Approximate values: calculated results with some random noise added.

The approximate r²SCAN with HSE06 band edges data give the electron barrier for Y2C in contact with ZnO(0001) (remark: this method failed its lab check) as about -0.25 eV.
What does approximate r²SCAN with hybrid band edges give for the electron barrier of the a-Al0.5Hf0.5O1.27N0.32/InSb interface (remark: a learned potential made the glass; this method failed its lab check)? 3.1 eV.
Next is a film of orthorhombic Ti9Se2(010) on tetragonal Ba4Sb2O(001) (remark: this method failed a lab check: a barrier's change between two metals on one substrate), where approximate r²SCAN+rVV10 with HSE06 band edges puts the electron barrier at -0.2 eV.
Next is TaNi2Ga in contact with AlN(0001) (remark: this method failed its lab check), where approximate r²SCAN with HSE06 band edges puts the electron barrier at 2.09 eV.
With the approximate r²SCAN+rVV10 with HSE06 band edges functional, the electron barrier for P63/mmc V2GaC(0001) on I4/mmm Ba2ZrO4(001) (remark: this method failed a lab check: a barrier's change between two metals on one substrate) works out to -0.3 eV.
The value we adopt for the approximate r²SCAN with HSE06 band edges electron barrier of VNi3 on diamond(001) (remark: this method failed its lab check) is 4.61 eV.
Q: What is the approximate r²SCAN with hybrid band edges electron barrier for the a-Ti0.6Hf0.4O2/Ge interface (remark: a learned potential made the glass; this method failed its lab check)? A: about 1.83 eV.
Q: What is the approximate r²SCAN with HSE06 band edges electron barrier for ScCu2Ga on AlGaN2(000-1) (remark: this method failed its lab check)? A: about 1.51 eV.
